Cu₁₆Sb₂Si₇Se₂₃ in P1; ML-HSE06 hybrid DFT; predicted bandgap: 1.12 eV
YMo16O44 in P1; ML-r2SCAN+U; bulk modulus B_0: 40.1 GPa
LaAlF₆ in R3̄, (011̄2) surface plane; ML-r2SCAN+rVV10; γ_surf: 0.69 J/m²
glassy (Al₀.₈₄Sc₀.₁₆)₂O₃; an ML model of a learned potential; density: 3.09 g/cm³